Rough figures, taken from calculations and perturbed at random.

Turning to B on Mg's site next to Ti on Mg's site in MgO (Fm-3m) (remark: B_Mg–Ti_Mg can rearrange into a lower defect), the approximate HSE transition level above valence band (0/-1) amounts to about 5.65 eV.
In the case of C on N's site next to interstitial H in wurtzite AlN (P63mc), the transition level above valence band (+1/0) from approximate HSE is about 0.29 eV.
Evaluating the transition level above valence band (+1/0) for $\mathrm{Ga_{Mg}}$–$\mathrm{Li_{Mg}}$ in periclase (magnesium oxide) with approximate HSE gives -0.1 eV.
Note that the approximate HSE transition level above valence band (-1/-2) for $\mathrm{Y_{Zr}}$–$\mathrm{Y_{Zr}}$ in zirconium silicate (#141) is 0.37 eV.
Approximate r²SCAN puts the transition level above valence band (-1/-2) for $\mathrm{Si_{Al}}$–$\mathrm{Ti_{Al}}$ in w-aluminum nitride (remark: at or just beyond a band edge in HSE06) at about 4.8 eV.
Question: For $\mathrm{Ta_{Hf}}$–$\mathrm{O_{i}}$ in ordered Hf$_{0.5}$Zr$_{0.5}$O$_2$ (#7, an ordered alloy) (remark: the host may rearrange around Ta_Hf–O_i(-3); the host may rearrange around Ta_Hf–O_i(-4); some electrons of Ta_Hf–O_i(-4) may be the host's own), what is the transition level above valence band (-3/-4) in approximate r²SCAN? Answer: about 4.03 eV.
Using approximate HSE, we find that the transition level above valence band (-2/-4) for $\mathrm{O_{i}}$–$\mathrm{O_{i}}$ in cubic yttrium oxide (remark: O_i–O_i(-4) is lower with its parts further apart) is about 2.9 eV.
For reference, the approximate PBE0 transition level above valence band (0/-2) for Al on Hf's site next to Y on Hf's site in HfZrO4 (Pc, an ordered alloy) (remark: the host may rearrange around Al_Hf–Y_Hf(0)) is about 2.3 eV.
